{"compound": "Ag2InBS4", "space_group": "I-4", "system": "neutral Ag vacancy, Ag-rich", "method": "ML-r2SCAN+rVV10", "formation energy E_f [eV]": 0.72}
{"compound": "orthorhombic In₂AlP₃", "space_group": "Imm2", "system": "neutral missing phosphorus atom, P-rich", "method": "ML-r2SCAN+rVV10", "formation energy E_f [eV]": 3.26}
{"compound": "trigonal RbK₂SmV₂O₈", "space_group": "P-3m1", "system": "neutral missing oxygen atom, O-rich", "method": "ML-r2SCAN", "formation energy E_f [eV]": 5.53}
{"compound": "BaO2", "space_group": "Pnma", "system": "neutral O vacancy, O-rich", "method": "ML-r2SCAN", "formation energy E_f [eV]": 0.53}
{"compound": "triclinic Sc₃InMo₃N₅", "space_group": "P1", "system": "neutral missing scandium atom, Sc-rich", "method": "ML-r2SCAN", "formation energy E_f [eV]": 4.57}
{"compound": "Pd5Au2", "space_group": "Ibam", "system": "neutral Pd vacancy, Pd-rich", "method": "ML-r2SCAN", "formation energy E_f [eV]": 0.80}
{"compound": "monoclinic ErH₁₇C₉O₁₂", "space_group": "P2₁/m", "system": "neutral missing erbium atom, Er-rich", "method": "ML-r2SCAN", "formation energy E_f [eV]": 13.69}
{"compound": "monoclinic La₂TiAsO₆", "space_group": "P2₁/c", "system": "neutral missing oxygen atom, O-rich", "method": "ML-r2SCAN", "formation energy E_f [eV]": 4.64}
{"compound": "cubic K₅Ba₃Bi₄Zr₄O₂₄", "space_group": "P-43m", "system": "neutral missing oxygen atom, O-rich", "method": "ML-r2SCAN", "formation energy E_f [eV]": 0.06}
{"compound": "tetragonal CoSnGe", "space_group": "P4/nmm", "system": "neutral missing cobalt atom, Co-rich", "method": "ML-r2SCAN", "formation energy E_f [eV]": 0.40}
{"compound": "triclinic BaNaCu₃WS₆", "space_group": "P-1", "system": "neutral missing tungsten atom, W-rich", "method": "ML-r2SCAN+rVV10", "formation energy E_f [eV]": 4.37}
{"compound": "rhombohedral Cu₃TaSe₃As", "space_group": "R3m", "system": "neutral missing copper atom, Cu-rich", "method": "ML-r2SCAN", "formation energy E_f [eV]": 0.82}